Machine-learning estimates, not calculations

[ML-r2SCAN+rVV10] P4/mbm Nb₃Si₂(100) on top of I4/mcm Mo₅Si₃(100): work of separation W_sep = 4.3 J/m²
[ML-r2SCAN+rVV10] P6₃/mmc Hf(10-10) on top of Pm-3m Ni₃Ge(100): work of separation W_sep = 5.4 J/m²
[ML-r2SCAN+rVV10] Fm-3m Pd(111) on top of P6/mmm YbSi₂(11-20): work of separation W_sep = 3.9 J/m²
[ML-r2SCAN+rVV10] Fdd2 Y₃Ge₅(001) on top of Cmcm YGe₃(010): work of separation W_sep = 2.2 J/m²